Learned estimates of DFT results for known or invented materials (not calculations):

NbSb2 (C2/m) by ML-r²SCAN -> 13 component of the elastic stiffness tensor in Voigt notation 60 GPa
intermetallic Al<sub>2</sub>TiRh<sub>2</sub> (Immm) by ML-r²SCAN -> 13 component of the elastic stiffness tensor in Voigt notation 123 GPa
Ba<sub>8</sub>Sr<sub>2</sub>Ca<sub>2</sub>AlAg<sub>13</sub> (I4mm) by ML-r²SCAN -> 13 component of the elastic stiffness tensor in Voigt notation 20 GPa
Ni2RhSi (Fmmm) by ML-r²SCAN -> 13 component of the elastic stiffness tensor in Voigt notation 176 GPa
iron iridium oxide Fe<sub>2</sub>IrO<sub>4</sub> (P4<sub>1</sub>22) by ML-r²SCAN -> 13 component of the elastic stiffness tensor in Voigt notation 168 GPa
BInW<sub>2</sub>O<sub>8</sub> (R3) by ML-r2SCAN+U -> 13 component of the elastic stiffness tensor in Voigt notation 15 GPa
barium zinc tin silicide Ba<sub>2</sub>Zn<sub>4</sub>SnSi<sub>3</sub> (P-4m2) by ML-r²SCAN -> 13 component of the elastic stiffness tensor in Voigt notation 38 GPa
intermetallic Mg<sub>8</sub>Zr<sub>15</sub>ZnGa<sub>5</sub> (C2/m) by ML-r²SCAN -> 13 component of the elastic stiffness tensor in Voigt notation 48 GPa
intermetallic Bi<sub>4</sub>NiAu<sub>2</sub> (R-3m) by ML-r²SCAN -> 13 component of the elastic stiffness tensor in Voigt notation 61 GPa
Al<sub>2</sub>SeS (C2/c) by ML-r2SCAN+rVV10 and r2SCAN -> 13 component of the elastic stiffness tensor in Voigt notation 14 GPa
intermetallic Sc<sub>3</sub>ZnCr<sub>4</sub>Pd<sub>4</sub> (Cmmm) by ML-r²SCAN -> 13 component of the elastic stiffness tensor in Voigt notation 89 GPa
PrGaSeSO (Cc) by ML-r²SCAN -> 13 component of the elastic stiffness tensor in Voigt notation 41 GPa
intermetallic Ba<sub>2</sub>RhAu<sub>2</sub> (C2/m) by ML-r²SCAN -> 13 component of the elastic stiffness tensor in Voigt notation 30 GPa
ZnBON (Pmc2<sub>1</sub>) by ML-r²SCAN -> 13 component of the elastic stiffness tensor in Voigt notation 106 GPa
lanthanum yttrium sulfide LaY<sub>3</sub>S<sub>6</sub> (P2<sub>1</sub>/m) by ML-r²SCAN -> 13 component of the elastic stiffness tensor in Voigt notation 55 GPa
MgTl<sub>6</sub>Cr<sub>2</sub>HgS<sub>8</sub> (Pm) by ML-r²SCAN -> 13 component of the elastic stiffness tensor in Voigt notation 20 GPa